Surrogate-model predictions

hexagonal LaZn5 (0001) with a hexagonal NbSe2 (0001) overlayer was studied in ML-r2SCAN+rVV10, where its work of separation equals 1.43 J/m².